Estimates for ideal, clean interfaces

| crystal | method | remark | result |
|---|---|---|---|
| Sb2Te2Se(0001) with a LaRh2(100) overlayer | surrogate r2SCAN+rVV10 | this method failed a lab check: work of separation | work of interfacial separation 1.57 J m⁻² |
| K2UO4(001) with a DyH2(111) overlayer | surrogate r2SCAN+rVV10 | this method failed a lab check: work of separation | work of interfacial separation 0.56 J m⁻² |
| NdS2(010) with a Co2FeAl(100) overlayer | surrogate r2SCAN+rVV10 | this method failed a lab check: work of separation | work of interfacial separation 2.08 J m⁻² |
| PdGe(111) with an YH2(111) overlayer | surrogate r2SCAN+rVV10 | - | work of interfacial separation 2.04 J m⁻² |
| Mg2Si(110) with a CaSO4(100) overlayer | surrogate r2SCAN+rVV10 | - | work of interfacial separation 0.73 J m⁻² |
| Ge(111) with a CoAl(110) overlayer | surrogate r2SCAN+rVV10 | this method failed a lab check: work of separation | work of interfacial separation 2.41 J m⁻² |
| Na(110) on TiSi-ended Ti5Si3(10−11) (Mn5Si3 structure) | surrogate r2SCAN+rVV10 | this method has passed no lab check, and failed one on pairs that react | work of separation (WoS) 1.18 J m⁻² |
| Pt2B(0001) with a ZrSi(001) overlayer | surrogate r2SCAN+rVV10 | - | work of interfacial separation 3.75 J m⁻² |
| LaNi2(110) with a TaC(100) overlayer | surrogate r2SCAN+rVV10 | - | work of interfacial separation 2.63 J m⁻² |
| C2/m Hf2Te(001) on P-3m1 MgCl2(0001) | surrogate r2SCAN+rVV10 | this method failed a lab check: work of separation | work of interfacial separation 0.25 J m⁻² |
| LaRh(010) with a Pd2B(110) overlayer | surrogate r2SCAN+rVV10 | - | work of interfacial separation 2.24 J m⁻² |
| NaCl(100) with a Pd7Se2(001) overlayer | surrogate r2SCAN+rVV10 | this method failed a lab check: work of separation | work of interfacial separation 0.54 J m⁻² |
| PrOCl(001) with a GaAs(100) overlayer | surrogate r2SCAN+rVV10 | - | work of interfacial separation 0.55 J m⁻² |
| AgGaSe2(110) with a TiSi2(010) [Fddd] overlayer | surrogate r2SCAN+rVV10 | this method failed a lab check: work of separation | work of interfacial separation 1.26 J m⁻² |
| MoSi2(001) with a Nb2Se(100) overlayer | surrogate r2SCAN+rVV10 | - | work of interfacial separation 2.37 J m⁻² |
| In(101) with a TiAlN2(001) [rock salt (100)] overlayer | surrogate r2SCAN+rVV10 | - | work of interfacial separation 1.52 J m⁻² |
| RbHoS2(0001) with a WN(10-12) overlayer | surrogate r2SCAN+rVV10 | this method failed a lab check: work of separation | work of interfacial separation 0.43 J m⁻² |
| PtP2(100) with a SrHfO3(101) overlayer | surrogate r2SCAN+rVV10 | - | work of interfacial separation 1.43 J m⁻² |
| SrCl2(110) with an Al(111) overlayer | surrogate r2SCAN+rVV10 | this method failed a lab check: work of separation | work of interfacial separation 0.31 J m⁻² |
| rock-salt NbN(100) with a NbSb2(20-1) overlayer | surrogate r2SCAN+rVV10 | - | work of interfacial separation 1.3 J m⁻² |
| hexagonal MoTe2(0001) with a PrCd(111) overlayer | surrogate r2SCAN+rVV10 | this method failed a lab check: work of separation | work of interfacial separation 1.09 J m⁻² |
| Li(110) on Zr-ended ZrB2(0001) (aluminium diboride structure) | surrogate r2SCAN+rVV10 | this method has passed no lab check, and failed one on pairs that react | work of separation (WoS) 2.12 J m⁻² |
| Im-3m Fe(110) on Pnma Nb2C(201) | surrogate r2SCAN+rVV10 | - | work of interfacial separation 4.32 J m⁻² |
| interface between CuPd(110) and SrHfO3(001) | surrogate r2SCAN+rVV10 | this method failed a lab check: a work of adhesion's change between two substrates | work of separation (WoS) 1.31 J m⁻² |